Estimated by a model fitted to DFT

monoclinic zirconium oxide, interstitial sodium complexed with a strontium-for-zirconium substitution / ML-predicted DFT-HSE06 / binding energy (positive if they attract) (Fermi level at the host's own trapped hole's level): 0 eV
baddeleyite-type hafnium dioxide, potassium-for-hafnium substitution complexed with an indium-for-hafnium substitution / ML-predicted DFT-HSE06 / binding energy (positive if they attract) (between neutral defects): 1.34 eV
aluminium nitride, manganese-for-aluminum substitution complexed with a barium-for-aluminum substitution / ML-DFT-HSE06 / binding energy (positive if they attract) (between neutral defects): 1.03 eV
hafnium zirconate in Pc, no. 7, phosphorus-for-hafnium substitution complexed with a beryllium-for-zirconium substitution, compositionally ordered alloy / estimated DFT-HSE06 / binding energy (positive if they attract) (between neutral defects): 4.08 eV
elemental silicon, zinc substitutional complexed with a palladium substitutional / ML-estimated DFT-HSE06 / binding energy (positive if they attract) (between neutral defects): 1.97 eV
β-trisilicon tetranitride, silicon interstitial complexed with interstitial iron / ML-DFT-HSE06 / binding energy (positive if they attract) (Fe_i(0) + Si_i(-2) → Fe_i–Si_i(-2)): 1.61 eV
β-Ga2O3 in C2/m, Mo on Ga's site next to interstitial O / ML-estimated DFT-HSE06 / binding energy (positive if they attract) (Mo_Ga(+1) + O_i(-2) → Mo_Ga–O_i(-1)): 1.85 eV
alpha-aluminium oxide in R-3c, no. 167, magnesium-for-aluminum substitution complexed with a beryllium-for-aluminum substitution / ML-predicted DFT-HSE06 / binding energy (positive if they attract) (Be_Al(+1) + Mg_Al(0) → Be_Al–Mg_Al(+1)): 0.75 eV
gallium(III) nitride, nitrogen monovacancy complexed with a sulfur-for-nitrogen substitution / ML-DFT-HSE06 / binding energy (positive if they attract) (Fermi level at the valence band's top): -1.1 eV
4H-carborundum, indium-for-silicon substitution complexed with a gallium-for-silicon substitution / ML-estimated DFT-HSE06 / binding energy (positive if they attract) (between neutral defects): 0.27 eV
bixbyite In2O3 in Ia-3, Ca on In's site next to interstitial Cl / ML-DFT-HSE06 / binding energy (positive if they attract) (Ca_In(-1) + Cl_i(+1) → Ca_In–Cl_i(0)): 0.81 eV